A fitted model's guesses for known or invented materials (not first-principles results)

[ML-r2SCAN with HSE06 band edges] trigonal NeP2 [P-3m1, #164], point defect Ne_P, at the allowed chemical potentials that minimize its formation energy (remark: further charges may be stable): formation energy with Fermi level in mid gap = 1.79 eV